1. Ba0.5Pb0.5HfO3/LaScO3 on LaScO3(001): an ML model of a dielectric-dependent hybrid with spin–orbit coupling (remark: this method failed a lab check) ΔEc (LaScO₃ relative to Ba₀.₅Pb₀.₅HfO₃) 1.59 eV